Machine-learning estimates, not calculations

face-centered cubic Au(111) on a tetragonal AlGaAs2(112) [zincblende (110)] substrate
functional: ML-estimated r²SCAN+rVV10
remark: this method failed a lab check: work of separation
work of interfacial separation: 1.19 J/m²

Zr(0001)/MoB2(10−14)
functional: ML-estimated r²SCAN+rVV10
remark: this method has passed no lab check, and failed one on pairs that react
work of separation (WoS): 4.7 J/m²

monoclinic TiS3(10-1) on a tetragonal InGaAs2(100) [zincblende (110)] substrate
functional: ML-estimated r²SCAN+rVV10
work of interfacial separation: 0.34 J/m²

α-Ga(001) on an orthorhombic CaTiO3(010) substrate
functional: ML-estimated r²SCAN+rVV10
remark: this method failed a lab check: work of separation
work of interfacial separation: 0.82 J/m²

Fm-3m ErAs(100) on P43212 ZnP2(001)
functional: ML-estimated r²SCAN+rVV10
remark: this method failed a lab check: work of separation
work of interfacial separation: 0.75 J/m²

cubic YB12(110) on a hexagonal Nb2GaC(0001) substrate
functional: ML-estimated r²SCAN+rVV10
work of interfacial separation: 5.1 J/m²

SiO2(001) (P41212) on a hexagonal CdS(11-20) substrate
functional: ML-estimated r²SCAN+rVV10
work of interfacial separation: 1.53 J/m²

tetragonal InGaSb2(100) [zincblende (110)] on a monoclinic SrAl4O7(001) substrate
functional: ML-estimated r²SCAN+rVV10
work of interfacial separation: 1.08 J/m²

hexagonal C(0001) on a cubic RhSi(111) substrate
functional: ML-estimated r²SCAN+rVV10
work of interfacial separation: 0.69 J/m²

trigonal SrMg2Bi2(0001) on an apatite Ca5P3O12F(0001) substrate
functional: ML-estimated r²SCAN+rVV10
work of interfacial separation: 0.98 J/m²

L12 NbRh3(111) on a hexagonal YSi2(10-10) substrate
functional: ML-estimated r²SCAN+rVV10
work of interfacial separation: 3.89 J/m²

hexagonal ScB2(0001) on a cubic TaIr3(111) substrate
functional: ML-estimated r²SCAN+rVV10
work of interfacial separation: 6.04 J/m²